These calculated values have been blurred a little, so none is exact

With approximate r2SCAN, we obtain for migration of interstitial C in ZnTe [F-43m] (zinc-blende, charge -2) an activation energy for migration (in all three dimensions) of 0.8 eV.

Calculations on migration of interstitial tin in SiC [F-43m] (3C, charge +2) with approximate HSE06 (remark: The final single points moved r2SCAN's barrier by +0.29 eV, so it depends on the k-points, or on which electronic state a run finds; In r2SCAN another form that isn't compact lies up to 0.3 eV below the one that the barrier counts from; At the lowest form or the saddle a carrier is only weakly bound, and spreads over much of the supercell; At the highest saddle the closed shell isn't the lowest electronic state) yield a hopping barrier for long-range diffusion (in all three dimensions) of 3.62 eV.

Calculations on diffusing Mo interstitials in charge state +2 in Al2O3 (θ-phase, unpaired electrons: 2) with approximate HSE06 yield a long-range migration barrier (along [0 1 0]) of 0.76 eV.

With approximate r2SCAN, we obtain for the interstitial Ge atom carrying total charge +4 in AlN (wurtzite) (remark: In r2SCAN a form with the displaced host atom further from the guest, or the host further rearranged, lies up to 0.5 eV below the lowest compact form) a migration barrier (within the (0 0 1) plane) of 1.87 eV.